Surrogate-model predictions

cubic HfRu(110) on a tetragonal HgCdTe2(112) [zincblende (110)] substrate was studied in ML-estimated r²SCAN+rVV10 (remark: this method failed a lab check: work of separation), where its separation work equals 2.1 J/m^2.
SnO(001) (litharge type) covered by Tl(0001) was studied in ML-estimated r²SCAN+rVV10 (remark: this method failed a lab check: a work of adhesion's change between two substrates), where its ideal work of separation (W_sep) equals 0.4 J/m^2.
tetragonal CoPt(001) on a tetragonal BaS3(101) substrate was studied in ML-estimated r²SCAN+rVV10 (remark: this method failed a lab check: work of separation), where its separation work equals 3 J/m^2.
Within ML-estimated r²SCAN+rVV10, orthorhombic Cu3Sn(100) on a hexagonal NdGa2(0001) substrate is found to have a separation work of 2.4 J/m^2.
tetragonal Pd4S(100) on a cubic ScPt(110) substrate was studied in ML-estimated r²SCAN+rVV10, where its separation work equals 3.5 J/m^2.
Within ML-estimated r²SCAN+rVV10, cubic ScPd3(100) on a cubic Pt(110) substrate is found to have a separation work of 4.5 J/m^2.
hexagonal Dy(0001) on an orthorhombic BeO2H2(101) substrate was studied in ML-estimated r²SCAN+rVV10 (remark: this method failed a lab check: work of separation), where its separation work equals 1.2 J/m^2.
Within ML-estimated r²SCAN+rVV10, F-43m ZnSe(110) on I4/mmm Dy2O2Te(103) is found to have a separation work of 0.6 J/m^2.
Within ML-estimated r²SCAN+rVV10, rhombohedral NaRhO2(10-14) on an orthorhombic LiC(011) substrate is found to have a separation work of 1.6 J/m^2.
P4/mmm SrNb4O6(001) on Im-3m Ir3Ge7(100) was studied in ML-estimated r²SCAN+rVV10, where its separation work equals 1.6 J/m^2.
Within ML-estimated r²SCAN+rVV10, orthorhombic TiB(210) on a cubic Ta(110) substrate is found to have a separation work of 4.7 J/m^2.
hexagonal NbSe2(0001) on an orthorhombic SrZnO2(001) substrate was studied in ML-estimated r²SCAN+rVV10 (remark: this method failed a lab check: work of separation), where its separation work equals 0.6 J/m^2.